For Si2TiN4: ML-estimated modulus of elasticity ≈ 277 GPa

Yes — the room-temperature ML-estimated Debye temperature of Co1 In1 Si2 is 470 K.